A fitted model's guesses for materials that may not exist:

Ir2W4N3 [P-62m, #189] / ML-r2SCAN meta-GGA / estimated bandgap: 0.0 eV
Fe4BiO2 [Cmcm, #63] / ML-r2SCAN meta-GGA / B_0: 104 GPa